A fitted model's guesses for real and hypothetical materials (not simulated directly).

ML-r2SCAN meta-GGA gives tetragonal Ba1 F1 Ru1 Y1 (P4/nmm) a reflectance (550 nm) of 42.9 %.